ML-r2SCAN+U+rVV10 predicts that the rubidium lithium cerium bromide RbLi₂CeBr₆ (R3̄, no. 148) has a vibrational free energy (1000 K) of -520 meV/atom. ML-DFT-r2SCAN predicts that LaIn(SbO4)2 (I-4) has a vibrational free energy (1000 K) of -242 meV/atom.